According to ML-r²SCAN, Y2InF (P4/nmm, no. 129) has a predicted electronic band gap of 0.00 eV. According to ML-r2SCAN+rVV10, amorphous antimony-tellurium-selenium (13 at.% Sb, 57 at.% Te and 30 at.% Se) (remark: a learned potential made the glass) has a mass density ρ_m of 5.50 g/cm3. At the ML-r2SCAN+rVV10 with HSE06 band edges level, a hexagonal Mo2GaC(0001) contact on rock-salt NaH(100), coincidence cell 2 (remark: this method failed a lab check) shows an electron injection barrier of 0.80 eV. According to ML-r2SCAN+U, with HSE06's ε∞, KYbW2O8 (C2/c, no. 15) has a total (electronic + ionic) dielectric constant of 12.6. According to ML-r2SCAN+rVV10, Ge2OF2 (C2/m, no. 12) has a m_h of 1.73 mₑ. According to ML-r²SCAN, the (01-12) surface of Mg2AlB4O (R-3m, no. 166) has a work function Φ of 3.47 eV. At the ML model of the study of a defect (r2SCAN+rVV10, against HSE06's band edges, with one trapped carrier's self-interaction removed) level, Zn on Se's site in CdAlAsSe (R3m) (remark: further charges may be stable) shows a formation energy of the defect with the Fermi level at mid-gap, under growth conditions that favour it of 2.08 eV. According to ML-r²SCAN, the amorphous HfO2–PtZr interface (remark: a learned potential made the glass) has an unrelaxed interfacial separation energy per unit area of 3.24 J/m2. At the ML-r²SCAN level, Sr2TbGa12CoAu (P4/mmm) shows a formation energy of -0.39 eV/atom. According to ML-r²SCAN, Ca2Zr7O16 (R-3, no. 148) has an electron effective mass m* of 4.3 mₑ. At the ML-r2SCAN+rVV10 level, a neutral Te vacancy in BaBiTe3 (R-3) (Te-rich) shows a defect formation enthalpy ΔH_f of 0.75 eV. According to ML-r2SCAN+rVV10, the Ni(111)/layered boron nitride-structured BN(0001) interface (remark: this method failed a lab check) has an interfacial cleavage energy of 0.51 J/m2. According to ML-r²SCAN, crystalline Ni3Tc on amorphous HfO2 (remark: a learned potential made the glass; this method failed a lab check) has a WF_eff of 4.51 eV. At the ML-r²SCAN level, Rb2AsB3O8 (P21/c, no. 14) shows a m_h of 23.7 mₑ. According to ML-r²SCAN, the (001) surface of SrMgUO5 (C2/c, no. 15) (from the bulk band edges) has an IP of 5.63 eV. According to ML-r2SCAN+rVV10 with HSE06 band edges, Ag(001) on LaOBr(001) (matlockite structure) has an electron injection barrier of 1.18 eV. According to ML-HSE, the (001) surface of KNaLaTaO5 (P4/nmm, no. 129) (from the bulk band edges) has an IP of 5.11 eV. At the ML-r²SCAN level, Mn6NiPt (P4/mmm) shows a predicted electronic band gap of 0.00 eV. At the ML-r2SCAN+D3 level, amorphous silicon-arsenic-sulfur (3 at.% Si, 19 at.% As and 78 at.% S) (remark: a learned potential made the glass) shows a ΔE_form of -0.04 eV/atom. At the ML-r2SCAN+rVV10 with HSE06 band edges level, cubic SrTiO3(100)/cubic BaSnO3(100), coincidence cell 2 shows a VBM of SrTiO3 relative to BaSnO3 of 0.42 eV. According to ML-HSE06 with spin–orbit coupling, the interface of GaP0.125As0.875 with In0.25Al0.0625Ga0.6875As grown on GaAs(001) (remark: this method failed a lab check) has a VBM of GaAs0.875P0.125 relative to In0.25Al0.0625Ga0.6875As of -0.11 eV. At the ML-r²SCAN level, the (110) surface of CuAl2 (I4/mmm) shows a work function Φ of 4.40 eV. At the ML-r²SCAN level, LaRh3 on N-terminated diamond(111) shows an interfacial energy per unit area (γ_int) of 4.22 J/m2. At the ML-r²SCAN level, Cs2Pa2BeZn2O8 (P1, no. 1) shows a m_h of 3.8 mₑ. At the ML-r2SCAN+U level, LiNiCrF6 (P42nm, no. 102) shows an electron effective mass m* of 8.2 mₑ. At the ML-r2SCAN+rVV10 level, the (130) surface of Li2BaRh3 (Cmcm) shows a surface energy γ of 1.15 J/m2. According to ML-r²SCAN, the (110) surface of Heusler Co2HfAl has a work function Φ of 4.35 eV. According to ML-r²SCAN, LaBiBaSiO6 (R3, no. 146) has a bulk modulus K of 118 GPa. At the ML-r2SCAN+rVV10 level, amorphous Ni51Si49 oxynitride with 77% N (remark: a learned potential made the glass) shows a per-atom formation energy of -1.04 eV/atom. At the ML-r²SCAN level, the (111) surface of AgBr (Fm-3m, no. 225) shows an IP of 6.20 eV. At the ML-r2SCAN with HSE06's shift level, amorphous Ta59Ge15Ga14Nb12 oxide (remark: a learned potential made the glass; this method failed a lab check) shows a predicted Tauc-plot optical bandgap of 4.60 eV. According to ML-r²SCAN, the interchange of one Ho atom and one In atom in Ho2InCu12Si2 (R3m, no. 160) (charge: 0) has a formation energy of a close antisite pair of 0.90 eV.